Estimates from a network trained on simulations for materials that may not exist (not first-principles results)

ML-r2SCAN meta-GGA run on InPdMg6 (space group P4/mmm, tetragonal) finished: bulk resistivity at room temperature = 8.1 micro-ohm cm
ML-PBEsol with spin–orbit coupling run on Zn9MnTaCa2Li16 (space group P-42m, tetragonal) finished: bulk resistivity at room temperature = 37.2 micro-ohm cm
ML-GGA-PBEsol run on YCu3 (space group Pm-3m) finished: bulk resistivity at room temperature = 18.1 micro-ohm cm
ML-r2SCAN meta-GGA run on Sr7Ni6MgBa2Si2 (space group Cmmm, orthorhombic) finished: bulk resistivity at room temperature = 67 micro-ohm cm
ML-GGA-PBEsol run on Sc8O6N (space group Pmmm, orthorhombic) finished: bulk resistivity at room temperature = 32.9 micro-ohm cm
ML-GGA-PBEsol run on Sc6Hg2IrW2N8 (space group Pnnm) finished: bulk resistivity at room temperature = 32.3 micro-ohm cm
ML-r2SCAN meta-GGA run on Sn8TmY6 (space group Fm-3m, cubic) finished: bulk resistivity at room temperature = 53 micro-ohm cm
ML-PBEsol with spin–orbit coupling run on TaZr5B4C2 (space group Immm, orthorhombic) finished: bulk resistivity at room temperature = 28.8 micro-ohm cm
ML-r2SCAN meta-GGA run on Sm4Mn3Si8Tc3 (space group P-62m) finished: bulk resistivity at room temperature = 159 micro-ohm cm
ML-r2SCAN meta-GGA run on SnPd2 (space group Cmc21, orthorhombic) finished: bulk resistivity at room temperature = 22.0 micro-ohm cm
ML-r2SCAN meta-GGA run on RhPd3O6 (space group Cmmm, orthorhombic) finished: bulk resistivity at room temperature = 27.5 micro-ohm cm
ML-r2SCAN meta-GGA run on V2Si (space group I4/mcm, tetragonal) finished: bulk resistivity at room temperature = 75 micro-ohm cm
ML-r2SCAN meta-GGA run on Mo3CCd2 (space group R3m, rhombohedral) finished: bulk resistivity at room temperature = 29.7 micro-ohm cm
ML-r2SCAN meta-GGA run on Ti2ZrMg (space group Cm, monoclinic) finished: bulk resistivity at room temperature = 108 micro-ohm cm
ML-r2SCAN meta-GGA run on V12Rh3Pt (space group Pmmm) finished: bulk resistivity at room temperature = 44.5 micro-ohm cm
ML-r2SCAN meta-GGA run on Cd2TiMg3 (space group Fd-3m, cubic) finished: bulk resistivity at room temperature = 49 micro-ohm cm
ML-r2SCAN meta-GGA run on Fe4CaSrSi4 (space group Pbam, orthorhombic) finished: bulk resistivity at room temperature = 74 micro-ohm cm
ML-r2SCAN meta-GGA run on Au2Al2Nd (space group I4/mmm, tetragonal) finished: bulk resistivity at room temperature = 14.6 micro-ohm cm
ML-PBEsol with spin–orbit coupling run on NbTbRh2 (space group Fm-3m, cubic) finished: bulk resistivity at room temperature = 65 micro-ohm cm
ML-GGA-PBEsol run on Ca19Sr (space group P4/mmm, tetragonal) finished: bulk resistivity at room temperature = 15.8 micro-ohm cm
ML-r2SCAN meta-GGA run on ScGe2 (space group Cmcm) finished: bulk resistivity at room temperature = 18.7 micro-ohm cm
ML-r2SCAN meta-GGA run on BiAu4Mg5 (space group P4/mmm, tetragonal) finished: bulk resistivity at room temperature = 12.0 micro-ohm cm
ML-r2SCAN meta-GGA run on Sn6Po3Sb2P4 (space group R32, rhombohedral) finished: bulk resistivity at room temperature = 56 micro-ohm cm
ML-GGA-PBEsol run on AgMoDy2 (space group Fm-3m, cubic) finished: bulk resistivity at room temperature = 35.4 micro-ohm cm
ML-r2SCAN meta-GGA run on GaTi4B2 (space group Cmcm, orthorhombic) finished: bulk resistivity at room temperature = 40.3 micro-ohm cm
ML-r2SCAN meta-GGA run on Cr3ZrTi2 (space group P-3m1, trigonal) finished: bulk resistivity at room temperature = 63 micro-ohm cm
ML-GGA-PBEsol run on Pd7In3La4Ca14 (space group C2/c, monoclinic) finished: bulk resistivity at room temperature = 134 micro-ohm cm
ML-r2SCAN meta-GGA run on Sc8Fe14SiAu (space group I41/amd, tetragonal) finished: bulk resistivity at room temperature = 72 micro-ohm cm
ML-PBEsol with spin–orbit coupling run on Zr2C (space group Fd-3m, cubic) finished: bulk resistivity at room temperature = 28.7 micro-ohm cm
ML-r2SCAN meta-GGA run on Rh9CoFe2Y6 (space group Pna21, orthorhombic) finished: bulk resistivity at room temperature = 43.7 micro-ohm cm
ML-r2SCAN meta-GGA run on GaNi2 (space group I4/mcm, tetragonal) finished: bulk resistivity at room temperature = 9.3 micro-ohm cm
ML-r2SCAN meta-GGA run on PtPdTe4 (space group P2/m, monoclinic) finished: bulk resistivity at room temperature = 27.8 micro-ohm cm